Machine-learning estimates, not calculations

estimated r2SCAN+rVV10 run on Pm-3m PrCd(110) on Pna21 ZnGeN2(100) (remark: this method failed a lab check: work of separation) finished: work of separation = 2.6 J m-2
estimated r2SCAN+rVV10 run on P42/mnm CoGa3(100) on P21/m ZrTe3(001) finished: work of separation = 0.9 J m-2
estimated r2SCAN+rVV10 run on V2C(110) (Pbcn) on PtGe2(110) (Pnnm) finished: work of separation = 4.3 J m-2
estimated r2SCAN+rVV10 run on PtTe2(0001) (P-3m1) on RuAl2(001) (Fddd) (remark: this method failed a lab check: work of separation) finished: work of separation = 1.2 J m-2